Surrogate-model predictions

Si, diffusion of the Zn_{Si}-V_{Si} complex, neutral charge state by ML-r2SCAN → migration barrier 1.42 eV
InGaZnO4 (space group P2/m), Nb migration by the interstitial mechanism, ordered crystalline, charge +3 by ML-predicted r2SCAN → migration barrier 1.21 eV
rhombohedral YOF, interstitial manganese diffusion, 2+ charge state by surrogate r2SCAN → migration barrier 1.98 eV
diamond-cubic C, diffusion of the O_{C}-V_{C} complex, 2+ charge state by ML-r2SCAN → migration barrier 7.15 eV
4H-SiC, diffusion of the N_{C}-V_{C} complex, neutral charge state by ML-r2SCAN → migration barrier 4.05 eV
zinc-blende ZnS, interstitial antimony diffusion, 1+ charge state by ML-r2SCAN → migration barrier 0.71 eV
AlAs (space group F-43m), Mo migration by the interstitial mechanism, zinc-blende, charge 0 by ML-estimated HSE06 → migration barrier 1.62 eV
YF3 (space group Pnma), Ga migration by the interstitial mechanism, orthorhombic, charge +3 by ML-predicted r2SCAN → migration barrier 1.58 eV
ordered zinc-blende Si0.5Ge0.5, interstitial tantalum diffusion, 3+ charge state by surrogate HSE06 → migration barrier 1.86 eV
GaP (space group F-43m), O migration by the vacancy mechanism, zinc-blende, on P's site, paired with a vacancy of P, charge 0 by ML-r2SCAN → migration barrier 2.74 eV
wurtzite BeO, diffusion of the Te_{O}-V_{O} complex, 2- charge state by ML-r2SCAN → migration barrier 5.8 eV
α-quartz SiO2, diffusion of the Te_{O}-V_{O} complex, 2- charge state by ML-estimated r2SCAN → migration barrier 4.97 eV
fluorite-type CaF2, interstitial bromine diffusion, 1+ charge state by surrogate r2SCAN → migration barrier 1.06 eV
monoclinic HfO2, interstitial bromine diffusion, 3+ charge state by ML-predicted HSE06 → migration barrier 2.36 eV
tetragonal SrTiO3, interstitial tungsten diffusion, 3+ charge state by surrogate HSE06 → migration barrier 2.77 eV
Y3Al5O12 (space group Ia-3d), Sb migration by the interstitial mechanism, garnet, charge +5 by ML-estimated HSE06 → migration barrier 2.09 eV
cuprite Cu2O, interstitial gold diffusion, 1- charge state by estimated HSE06 → migration barrier 0.36 eV
Ge, interstitial carbon diffusion, 2+ charge state by ML-estimated r2SCAN → migration barrier 0.5 eV
zinc-blende BAs, interstitial hafnium diffusion, 2+ charge state by estimated r2SCAN → migration barrier 2.34 eV
orthorhombic Si2N2O, interstitial selenium diffusion, 1+ charge state by ML-estimated HSE06 → migration barrier 0.76 eV
corundum Al2O3, diffusion of the P_{O}-V_{O} complex, 1- charge state by estimated r2SCAN → migration barrier 4.88 eV
β-Si3N4, interstitial zinc diffusion, 2+ charge state by ML-estimated HSE06 → migration barrier 0.07 eV
hexagonal La2O3, diffusion of the C_{La}-V_{La} complex, 2- charge state by ML-estimated r2SCAN → migration barrier 1.97 eV
rutile GeO2, interstitial phosphorus diffusion, 1+ charge state by estimated r2SCAN → migration barrier 1.67 eV